ML estimates (not calculations).

At the ML-HSE level, Rb2NaCrO4 (space group P21) shows a predicted band gap of 2.53 eV. At the ML-r2SCAN with HSE06's shift level, GeSbTeSe glass (atomic ratio Ge:Sb:Te:Se = 6:16:68:10) (remark: a learned potential made the glass; this method failed a lab check) shows a predicted Tauc gap of 0.58 eV. According to ML-r²SCAN, Ba8Pm15ScO32(10-11) surface (space group R-3m) has a surface energy of 1.02 J/m². According to ML-r²SCAN, CaGa4 (space group I4/mmm) has a phonon-limited resistivity at 300 K of 21.9 μΩ cm. According to ML-r²SCAN, CrMn6P4 (space group Amm2) has a plasma frequency of 1.87 eV. At the ML-r2SCAN+rVV10 level, the Cu3Au(111)–V-terminated SrVO3(001) interface (remark: this method failed a lab check) shows a work of separation of 1.15 J/m². At the ML-r2SCAN+rVV10 with HSE06 band edges level, ML zirconium diselenide/rhodium ditelluride (remark: this method failed a lab check) shows an electron barrier of 0.27 eV. According to ML-r2SCAN+rVV10, amorphous Sb49Si22In15Ga14 oxide (remark: a learned potential made the glass) has a density of 5.14 g/cm³. According to an ML model of a dielectric-dependent hybrid + SOC, the barium titanate–Ba0.5Pb0.5Zr0.75Ti0.25O3 heterointerface (substrate: LSAT(001)) (remark: this method failed a lab check) has a hole barrier from the first layer into the second of -0.55 eV. According to ML-r2SCANh, Sb2MgSnO6 (space group R3) (remark: without LO-TO splitting) has a highest zone-center phonon of 714 cm⁻¹. At the ML-r²SCAN level, Cs2CuGeP17(211) surface (space group Pmna) shows an ionization energy of 4.37 eV. According to ML-HSE06 + SOC, the In0.5Al0.375Ga0.125As–cadmium sulfide heterointerface (substrate: MgTe(110)) (remark: this method failed a lab check) has a hole barrier from the first layer into the second of 1.07 eV. At the ML-r²SCAN level, PdAl3(211) surface (space group Pm-3m) shows a work function of 4.33 eV. According to ML-HSE06 on a learned potential's paths, Mn diffusion via vacancies in Mn2TiO6 (space group P-31m) (ion charge: 3, path: the easiest) has a migration barrier of 2.71 eV. At the ML-r2SCAN+D3 level, amorphous Sb21Ge13Se66 (remark: a learned potential made the glass) shows a formation energy of -0.17 eV/atom. According to ML-r2SCAN+rVV10, amorphous Ge17As59Se24 (remark: a learned potential made the glass) has a formation energy of 0.02 eV/atom. At the ML-r²SCAN level, Sr2In5Sn4 (space group P-6m2) shows a predicted band gap of 0.00 eV. At the ML-r2SCAN+rVV10 with HSE06 band edges level, thallium indium disulfide (0001) deposited on magnesium silicide (111) shows a valence offset (film less substrate) of -0.75 eV. At the ML-HSE06 + SOC level, the Al0.25Ga0.75As–Al0.4375Ga0.5625As heterointerface (substrate: GaAs(110)) (remark: this method failed a lab check) shows a hole barrier from the first layer into the second of 0.11 eV. At the ML-r2SCAN+rVV10 level, LiIn2(110) surface (space group I4/mmm) shows a work function of 3.85 eV. At the ML-r2SCAN+rVV10 level, BiAsSbSe glass (atomic ratio Bi:As:Sb:Se = 7:35:8:50) (remark: a learned potential made the glass) shows a formation energy of -0.07 eV/atom. According to ML-r2SCAN+rVV10, Fddd TiGe2(010) on P63cm YInO3(11-20) (remark: this method failed a lab check) has a work of separation of 1.33 J/m². According to ML-r2SCAN+rVV10, KIrZr2(100) surface (space group P21/c) has a surface energy of 0.27 J/m². At the ML-r2SCAN with HSE06's shift level, Si–Zr–O glass (22 at.% Si, 11.3 at.% Zr and 66.7 at.% O) (remark: a learned potential made the glass; this method failed a lab check) shows a predicted Tauc gap of 5.81 eV.